Note: every value here is a machine-learned estimate of the named method's result; none was calculated or measured. Some random noise has been added.

For the nearest-neighbour pair of interstitial S and an extra Ni atom between lattice sites in Ge, the complex binding energy (sum of the two neutral formation energies minus that of the neutral pair) expected from ML-HSE06 is about 1.5 eV.
Question: For the Ba-on-Ge substitution as a nearest neighbour of the Hf interstitial in Ge, what is the neutral binding energy (referenced to the two isolated neutral defects, positive if pairing is favoured) in ML-HSE06? Answer: about 2.4 eV.
The ML-HSE06 prediction for the pair binding energy of one F atom in place of a host Se atom paired with a single Co interstitial at nearest-neighbour distance in ZnSe (remark: all defects neutral) is 1.0 eV.
The ML-HSE06 binding energy (energy released when two neutral defects form a neutral pair) for Co at an interstitial site trapped at an empty N lattice site in cubic BN is 7.8 eV.
